Compound	Symmetry	Theory	Remark	Result
Sn9Zn2	P-3m1	ML-r²SCAN+rVV10	-	E 60 GPa
Pd4Au2In3	C2/m	ML-r2SCAN meta-GGA	-	quasi-static Q_LSPR (−ε1/ε2) at 633 nm 0.76
monoclinic Ho(OH)2Br	No. 11	ML-r²SCAN+rVV10 and r²SCAN	-	Fröhlich electron-phonon coupling parameter for holes 3.9
melt-quenched amorphous titanium boron silicon oxide (B/(Ti+B+Si) = 0.4, Si/(Ti+B+Si) = 0.15)	-	ML-r²SCAN+rVV10	a learned potential made the glass	mean bond length 1.699 Å
CsLiSi2O5	P21	ML-r2SCAN meta-GGA	-	magnetic moment per atom 0.000 μ_B/atom
C8H12IrTa2O4S	P-1	ML-HSE06 hybrid DFT	-	estimated smallest valence-to-conduction band separation at the same k-point 2.85 eV
triclinic Ra2NpMn4Co3O15	No. 2	ML-r²SCAN+U	-	zone-center wavenumber νLO of the highest longitudinal mode 715 cm^-1
Cr2Pd3Pt3	Pmmm	ML-r2SCAN meta-GGA	-	ν 0.335